As$_2$SSc$_3$ in Immm, orthorhombic by ML-r²SCAN => predicted band-gap energy 0.00 eV